Estimated by a model fitted to DFT

rhombohedral BiAlO₃(112̄0)/orthorhombic Sr₂SnS₄(100) interface by ML-r2SCAN+rVV10 => separation work 0.81 J/m2
La(001) on TiO2(001) (anatase structure) by ML-r2SCAN+rVV10 (remark: this method failed a lab check: a work of adhesion's change between two substrates) => ideal work of separation (W_sep) 2.21 J/m2
cubic NdMg₂(111)/cubic LaSn₃(111) interface by ML-r2SCAN+rVV10 => separation work 1.82 J/m2
trigonal Tm₂O₂S(0001)/rhombohedral Bi₂Te₂Se(0001) interface by ML-r2SCAN+rVV10 => separation work 0.31 J/m2
tetragonal AgInS₂(101)/tetragonal AgGaSe₂(101) interface by ML-r2SCAN+rVV10 => separation work 0.83 J/m2
Pnma PtSi(100) on Fm-3m SrF2(111) by ML-r2SCAN+rVV10 (remark: this method failed a lab check: work of separation) => separation work 0.68 J/m2
P6422 TaSi2(10-10) on Cmcm Pd3Te2(010) by ML-r2SCAN+rVV10 => separation work 3.03 J/m2
orthorhombic Zr₂Se(110)/cubic YAg(110) interface by ML-r2SCAN+rVV10 => separation work 2.17 J/m2
film of Ag(001) on aluminium diboride-type MgB₂(101̄1) by ML-r2SCAN+rVV10 (remark: this method has passed no lab check, and failed one on pairs that react) => ideal work of separation (W_sep) 2.02 J/m2
cubic AgI(110)/cubic RbGeI₃(110) interface by ML-r2SCAN+rVV10 => separation work 0.2 J/m2
trigonal Ta₂C(0001)/hexagonal Ti₂GaN(0001) interface by ML-r2SCAN+rVV10 => separation work 6.12 J/m2
Im-3m W(110) on Fd-3m TiW(111) [bcc (111)] by ML-r2SCAN+rVV10 => separation work 4.94 J/m2